Estimated by a model fitted to DFT

At the ML-r²SCAN+rVV10 level, BaAg2 (112) grown on YH2 (110) shows a work of separation of 1.3 J/m².
At the ML-r²SCAN+rVV10 level, HfB2 (0001) grown on HfN (100) shows a work of separation of 3.7 J/m².